Estimated by a model fitted to DFT

| compound | method | work of interfacial separation [J/m2] |
|---|---|---|
| Cu2GeTe3(010)/Fe3Al(100) stack | ML-predicted r2SCAN+rVV10 | 2.03 |